# Surrogate-model predictions for materials that may not exist (not simulated directly)

With ML-r2SCAN meta-GGA, we obtain for Cu$_{3}$Ga$_{2}$Ti$_{6}$Sc$_{3}$S$_{17}$ (P2/m) a shear modulus of 35 GPa.
With ML-r2SCAN meta-GGA, we obtain for the (10-12) surface of BaZnSn (P63/mmc) a surface energy per unit area of 0.7 J m-2.
With ML-r2SCAN+rVV10 with HSE06 band edges, we obtain for Fd-3m MgSc2S4(100) on P-3m1 SrZn2P2(0001) a valence band offset of MgSc$_{2}$S$_{4}$ with respect to SrZn$_{2}$P$_{2}$ of -1.9 eV.
With ML-r2SCAN+U, we obtain for CrSnBaO$_{5}$ (P$\bar{1}$) (remark: without LO-TO splitting) a highest phonon wavenumber at q = 0 (without LO–TO splitting) of 811 cm^-1.